Properties predicted by machine learning for materials that may not exist:

ML-r2SCAN run on Hf4Mn8Ga9Rh27 [#186], Hf–Mn exchange defect, charge: 0 finished: site-exchange energy for two neighboring atoms = -0.01 eV